{"formula": "Cu₂Ca₂ZrSi₂", "sg": "R3̄m, No. 166", "xc": "ML-DFT-r2SCAN", "ρ·λ [×10⁻¹⁶ Ω m²]": 26}
{"formula": "CaCMg₂Co", "sg": "P4/mmm, No. 123", "xc": "ML-DFT-r2SCAN", "ρ·λ [×10⁻¹⁶ Ω m²]": 27}
{"formula": "Sn₃CoSe₂", "sg": "R3m, No. 160", "xc": "ML-DFT-r2SCAN", "ρ·λ [×10⁻¹⁶ Ω m²]": 35}
{"formula": "Zr₃Al₂Ga₂BRu₄", "sg": "Fmmm, No. 69", "xc": "ML-DFT-r2SCAN", "ρ·λ [×10⁻¹⁶ Ω m²]": 25}
{"formula": "Co₂YSiB", "sg": "Fmm2, No. 42", "xc": "ML-DFT-r2SCAN", "ρ·λ [×10⁻¹⁶ Ω m²]": 15}
{"formula": "Sc8In2Ni2IrRh3", "sg": "Ima2", "xc": "ML-DFT-r2SCAN", "ρ·λ [×10⁻¹⁶ Ω m²]": 19}
{"formula": "Pt₃Pd₉V₄Nb₂", "sg": "P2/c, No. 13", "xc": "ML-DFT-r2SCAN", "ρ·λ [×10⁻¹⁶ Ω m²]": 23}
{"formula": "IrBiSi", "sg": "F4̄3m, No. 216", "xc": "ML-DFT-r2SCAN", "ρ·λ [×10⁻¹⁶ Ω m²]": 11}
{"formula": "Zn₂₃Mn₆", "sg": "Fm3̄m, No. 225", "xc": "ML-DFT-r2SCAN", "ρ·λ [×10⁻¹⁶ Ω m²]": 25}
{"formula": "Cr2InIr", "sg": "Pmm2", "xc": "ML-DFT-r2SCAN", "ρ·λ [×10⁻¹⁶ Ω m²]": 23}
{"formula": "W₂₆Bi₃Sn₃Al", "sg": "P4₂22, No. 93", "xc": "ML-DFT-r2SCAN", "ρ·λ [×10⁻¹⁶ Ω m²]": 23}
{"formula": "Ca2Pt5Ni4", "sg": "Fmmm", "xc": "ML-DFT-r2SCAN", "ρ·λ [×10⁻¹⁶ Ω m²]": 15}